junction between In0.5625Al0.4375As0.1875P0.75Sb0.0625 and AlAs, pseudomorphic on GaAs(001) / ML-HSE06 + spin-orbit coupling (remark: this method failed a lab check) / ΔEc (AlAs relative to In0.5625Al0.4375As0.1875P0.75Sb0.0625): -0.11 eV
junction between Si1−xGex (x = 0.4375) and Si1−xGex (x = 0.75), pseudomorphic on Si0.75Ge0.25(001) / ML-HSE06 + spin-orbit coupling (remark: this method failed a lab check) / ΔEc (Si0.25Ge0.75 relative to Si0.5625Ge0.4375): 0.12 eV
GaSb/In0.375Al0.625Sb on GaSb(001) / ML-HSE06 + spin-orbit coupling (remark: this method failed a lab check) / ΔEc (In0.375Al0.625Sb relative to GaSb): 0.43 eV
junction between AlAs1−xPx (x = 0.8125) and AlAs, pseudomorphic on InP(001) / ML-HSE06 + spin-orbit coupling (remark: this method failed a lab check) / ΔEc (AlAs relative to AlAs0.1875P0.8125): 0.33 eV
junction between ZnxCd1−xSe (x = 0.625) and In0.25Ga0.75As0.5P0.5, pseudomorphic on InP(001) / ML-HSE06 + spin-orbit coupling (remark: this method failed a lab check) / ΔEc (In0.25Ga0.75As0.5P0.5 relative to Zn0.625Cd0.375Se): 0.01 eV
junction between InxGa1−xP (x = 0.5) and HgxMg1−xS (x = 0.0625), pseudomorphic on GaAs(110) / ML-HSE06 + spin-orbit coupling (remark: this method failed a lab check) / ΔEc (Hg0.0625Mg0.9375S relative to In0.5Ga0.5P): 0.08 eV
junction between GaAs1−xPx (x = 0.625) and ZnS1−xSex (x = 0.4375), pseudomorphic on Al0.5625Ga0.4375P(001) / ML-HSE06 + spin-orbit coupling (remark: this method failed a lab check) / ΔEc (ZnS0.5625Se0.4375 relative to GaAs0.375P0.625): -0.12 eV
junction between InxAl1−xAs (x = 0.5) and Cd0.125Mg0.875Se0.9375Te0.0625, pseudomorphic on InP(001) / ML-HSE06 + spin-orbit coupling (remark: this method failed a lab check) / ΔEc (Cd0.125Mg0.875Se0.9375Te0.0625 relative to In0.5Al0.5As): 0.27 eV
GaAs0.875Sb0.125/Si0.71875Ge0.28125 on Si(001) / ML-HSE06 + spin-orbit coupling (remark: this method failed a lab check) / ΔEc (Si0.71875Ge0.28125 relative to GaAs0.875Sb0.125): -0.24 eV
junction between Al0.75Ga0.25As0.75Sb0.25 and GaAs, pseudomorphic on In0.625Ga0.375P(001) / ML-HSE06 + spin-orbit coupling (remark: this method failed a lab check) / ΔEc (GaAs relative to Al0.75Ga0.25As0.75Sb0.25): -0.35 eV
junction between GaAs1−xSbx (x = 0.5625) and In0.5Al0.125Ga0.375Sb, pseudomorphic on GaSb(001) / ML-HSE06 + spin-orbit coupling (remark: this method failed a lab check) / ΔEc (In0.5Al0.125Ga0.375Sb relative to GaAs0.4375Sb0.5625): 0.42 eV
junction between In0.0625Ga0.9375As0.0625Sb0.9375 and AlAs1−xSbx (x = 0.875), pseudomorphic on ZnTe(001) / ML-HSE06 + spin-orbit coupling (remark: this method failed a lab check) / ΔEc (AlAs0.125Sb0.875 relative to In0.0625Ga0.9375As0.0625Sb0.9375): 0.49 eV
In0.3125Ga0.6875As0.0625Sb0.9375/In0.5Al0.1875Ga0.3125As0.5Sb0.5 on GaSb(001) / ML-HSE06 + spin-orbit coupling (remark: this method failed a lab check) / ΔEc (In0.5Al0.1875Ga0.3125As0.5Sb0.5 relative to In0.3125Ga0.6875As0.0625Sb0.9375): -0.16 eV
junction between In0.375Al0.625As0.5625P0.4375 and Ge, pseudomorphic on GaAs(001) / ML-HSE06 + spin-orbit coupling (remark: this method failed a lab check) / ΔEc (Ge relative to In0.375Al0.625As0.5625P0.4375): -0.15 eV
junction between InxAl1−xSb (x = 0.1875) and In0.8125Al0.1875As0.875Sb0.125, pseudomorphic on AlAs0.375Sb0.625(001) / ML-HSE06 + spin-orbit coupling (remark: this method failed a lab check) / ΔEc (In0.8125Al0.1875As0.875Sb0.125 relative to In0.1875Al0.8125Sb): -0.92 eV
InAs0.6875P0.3125/Al0.6875Ga0.3125As0.4375Sb0.5625 on InAs(001) / ML-HSE06 + spin-orbit coupling (remark: this method failed a lab check) / ΔEc (Al0.6875Ga0.3125As0.4375Sb0.5625 relative to InAs0.6875P0.3125): 1.02 eV